Surrogate-model predictions

| compound | functional | remark | work of separation [J m⁻²] |
|---|---|---|---|
| Sn(100) on Ti-ended Ti2AlC(0001) (211 MAX structure) | ML-r²SCAN+rVV10 | this method has passed no lab check, and failed one on pairs that react | 3.4 |
| SiSe2(010) on an AuI(001) substrate | ML-r²SCAN+rVV10 | - | 0.21 |
| Ti3AlC(110) on a Ba2ZrS4(001) substrate | ML-r²SCAN+rVV10 | this method failed a lab check: work of separation | 1.75 |
| Ba3GeO(010) on a BiGaO3(001) substrate | ML-r²SCAN+rVV10 | - | 1.1 |